Machine-learning estimates, not calculations

With surrogate r2SCAN+rVV10, we obtain for Pbam Y4C5(110) on Fm-3m BaTe(100) (remark: this method failed a lab check: work of separation) a work of separation of 0.8 J m-2.

Calculations on P63/mmc Ti2GaC(0001) on P63mc CdS(0001)B with surrogate r2SCAN+rVV10 (remark: this method failed a lab check: work of separation) yield a work of separation of 3.8 J m-2.

With surrogate r2SCAN+rVV10, we obtain for Pm-3m MgAg(110) on Fm-3m LaTe(100) a work of separation of 1.1 J m-2.

Calculations on I4/mcm Ta5Si3(211) on Im-3m W(110) with surrogate r2SCAN+rVV10 yield a work of separation of 5.1 J m-2.